# Values estimated by a neural network

Crystal; Symmetry; Method; Interband ε2 (5 eV)
LaTl₂Bi; P4/mmm; ML-r2SCAN meta-GGA; 6.59